Machine-learning estimates for materials that may not exist (not calculations):

compound; symmetry; case; theory; remark; result
triclinic NbBi₁₅Lu₁₆O₄₈; P1; rhodium-for-lutetium substitution, in the growth that favours it most; ML-r2SCAN with HSE06 band edges; further charges may be stable; formation energy with the Fermi level at midgap 0.69 eV
(11-2) monoclinic W₇Rh₄Pt₄Ga₇Ti₁₅ surface; C2/m; -; ML-r2SCAN meta-GGA; -; surface formation energy 2.39 J/m2
amorphous Ta91W9 oxide; -; -; ML-r2SCAN+rVV10; a learned potential made the glass; modulus of elasticity 84 GPa
Ti4Ru; R-3m; (01-15) surface; ML-r2SCAN meta-GGA; -; surface formation energy 2.15 J/m2
amorphous Hf83In11Si6 oxide; -; -; ML-r2SCAN+rVV10; a learned potential made the glass; material density 8.81 g/cc
ScS(100)/RuSi(100) interface; -; -; ML-r2SCAN+rVV10; this method failed a lab check; work of interfacial separation 2.19 J/m2
monoclinic WNa₄Se₄S; P2₁; sulfur self-interstitial; ML-DD-RSH-CAM; further charges may be stable; transition level ε(+1/0) measured from the VBM 0.69 eV
MgZnPrIrTeO8; P21; -; ML-HSE06 hybrid DFT; 4f levels left out; predicted energy gap 2.69 eV
Rb2Li2GeS2O2; Cc; -; ML-TASK; -; predicted energy gap 5.05 eV
triclinic BiSn₂Ga₂Ra₂Cs₂H₃; P-1; vacant hydrogen site; ML-HSE06 hybrid DFT; further charges may be stable; transition level ε(+1/0) measured from the VBM 0.50 eV
(10-13) trigonal CrRbN₂ surface; P-3m1; -; ML-r2SCAN meta-GGA; -; E_vac − EF 2.11 eV
cubic Si₃P₄; P-43m; carbon-for-phosphorus substitution, in the growth that favours it most; ML-r2SCAN with HSE06 band edges; further charges may be stable; formation energy with the Fermi level at midgap 2.09 eV
interface of AlSb₀.₄₃₇₅As₀.₅₆₂₅ with In₀.₃₁₂₅Ga₀.₆₈₇₅As₀.₉₃₇₅Sb₀.₀₆₂₅ (substrate: GaAs(110)); -; -; ML-HSE06 + spin-orbit coupling; this method failed a lab check; band offset VBM(first layer) − VBM(second layer) -0.11 eV
(112) orthorhombic PbNbSi surface; Pnma; -; ML-r2SCAN meta-GGA; -; E_vac − EF 4.20 eV
non-crystalline HfO₂–SiO₂–ZrO₂ (80 mol% HfO₂, 12 mol% SiO₂, 8 mol% ZrO₂); -; -; ML-r2SCAN+rVV10; a learned potential made the glass; formation energy -3.63 eV atom⁻¹
TaC–β-Ga₂O₃(-201) interface; -; -; ML-r2SCAN meta-GGA; -; interface energy -0.44 J/m2
CrSi–Si(110) interface; -; -; ML-r2SCAN with HSE06 band edges; this method failed a lab check; ΦBn 0.49 eV
cubic Ni₃Sc₄Li; P-43m; -; ML-r2SCAN meta-GGA; -; G-modulus 29.9 GPa
trigonal ThLiNaBr₆; P-31c; -; ML-r2SCAN+rVV10; -; hole mass 4.4 m₀
hexagonal CdK₆Te₄; P6₃mc; -; ML-HSE06 hybrid DFT; -; predicted energy gap 2.47 eV
rhombohedral RbUB₂O₆; R-3; -; ML-r2SCANh; -; εs 9.0
BiTi2TaO8; C2/m; -; ML-HSE06 hybrid DFT; -; predicted energy gap 3.50 eV
CrB; Cmcm; (010) surface; ML-r2SCAN+rVV10; -; E_vac − EF 4.41 eV
non-crystalline Ta₁₀Si₃Te₅₂Se₃₅ (at.%); -; -; ML-HSE06 hybrid DFT; a learned potential made the glass; predicted bandgap without tail states 1.44 eV